Task: estimate the ML model of a dielectric-dependent hybrid with spin–orbit coupling result for the KTa0.25Nb0.75O3–Ba0.5Sr0.5Zr0.75Sn0.25O3 heterointerface, strained to LaLuO3 (001) (remark: this method failed a lab check).
Answer: electron barrier from the first layer into the second 2.61 eV

Task: estimate the ML-r²SCAN+rVV10 result for the kesterite Li2CuPS4(102) surface.
Answer: ionization potential 5.42 eV

Task: estimate the ML model of a learned potential result for amorphous As89Ta11 oxide.
Answer: density 4.03 g/cm³

Q: What does ML-r²SCAN+rVV10 give for amorphous Ag54S46 (remark: a learned potential made the glass)?
A: The density is 6.25 g/cm³.

Task: estimate the ML-DFT (r2SCAN) result for SnTi3Re4 (Im-3m).
Answer: bulk modulus 247 GPa

Task: estimate the ML-DFT (r2SCAN) result for Ba4Ca2La2Zn5 (P6_3/mmc).
Answer: bulk modulus 21.6 GPa

Task: estimate the ML-DFT (r2SCAN) result for Mn3Ga4Fe3Si4Ag8 (Immm).
Answer: resistivity at 300 K 51 μΩ cm

Q: What does ML-r²SCAN+rVV10 on a learned potential's paths give for interstitial B (B_i) diffusion in B3GaSb4 (P-43m) (ion charge: 3, path: the easiest)?
A: The migration barrier is 0.80 eV.

Q: What does ML-DFT (r2SCAN) give for Cu5AuGe5BO18 (P1)?
A: The estimated band gap is 1.19 eV.

Q: What does ML-r²SCAN+rVV10 give for orthorhombic HfSi(001) on tetragonal PbClF(001), lattice match 2 (remark: this method failed a lab check)?
A: The work of separation is 0.68 J/m².

Task: estimate the ML-DFT (PBEsol) result for Sc2HoTaRu4 (I4mm).
Answer: bulk modulus 174 GPa

Task: estimate the ML-r²SCAN+rVV10 result for FrBiS2 (P1).
Answer: estimated band gap 2.03 eV

Task: estimate the ML-DFT (r2SCAN) result for CsRbSm4Ag2Se8 (P-1).
Answer: bulk modulus 37.7 GPa

Q: What does ML-r²SCAN+rVV10 give for melt-quenched amorphous (ZrO2)0.66(TiO2)0.34 (remark: a learned potential made the glass)?
A: The density is 5.03 g/cm³.

Task: estimate the ML-hybrid DFT (HSE06) result for the CsSrBi(112) surface (P4/nmm) (from the bulk band edges).
Answer: ionization potential 3.06 eV

Q: What does ML-r²SCAN+rVV10 give for the Sr(111)–MgCO3(10−14) interface (remark: this method failed a lab check)?
A: The work of separation is 0.65 J/m².

Q: What does ML-DFT (r2SCAN) give for Ca2AuSn (Fm-3m)?
A: The plasma frequency is 5.24 eV.

Q: What does ML-r²SCAN with hybrid band edges give for amorphous Zr0.9Mg0.1O1.9 on InAlAs2 (remark: a learned potential made the glass; this method failed a lab check)?
A: The electron barrier is 1.40 eV.

Task: estimate the ML-DFT (r2SCAN) result for Nb3Be on amorphous Al2O3 (remark: a learned potential made the glass; this method failed a lab check).
Answer: effective work function 3.89 eV

Task: estimate the ML model of a dielectric-dependent hybrid with spin–orbit coupling result for the PbSnO3–SrZrO3 heterointerface, strained to BiScO3 (001) (remark: this method failed a lab check).
Answer: hole barrier from the first layer into the second 1.02 eV

Q: What does ML-hybrid DFT (HSE06) give for melt-quenched amorphous Ga19Ge21Se15S45 (at.%) (remark: a learned potential made the glass)?
A: The estimated gap without tail states is 2.64 eV.

Task: estimate the ML-r²SCAN+rVV10 with HSE06 band edges result for an orthorhombic BaSiO3(001)/InScN2(110) (Pmc2_1) [wurtzite (10-10)] junction.
Answer: valence offset (film less substrate) -2.36 eV

Task: estimate the ML-DFT (r2SCAN) result for Al8YTl3Sn8 (R-3c).
Answer: shear modulus 21.7 GPa

Task: estimate the ML-r²SCAN+rVV10 result for VBi (Cmcm).
Answer: estimated band gap 0.00 eV